Estimated by a model fitted to DFT

surrogate r²SCAN+rVV10 predicts that R-3 Y6WO12(10-11) on P4/nmm LaSF(001) has an interface separation energy of 1.08 J m⁻². surrogate r²SCAN+rVV10 predicts that V3Sn (100) deposited on Cs2S3 (010) (remark: this method failed a lab check: work of separation) has an interface separation energy of 1.96 J m⁻².